# Machine-learning estimates

Crystal; Functional; Remark; Predicted Tauc-plot optical bandgap [eV]
amorphous Si30.3Mg15.6O9.7N44.3; ML-r2SCAN with HSE06's shift; "a learned potential made the glass; this method failed a lab check"; 4.54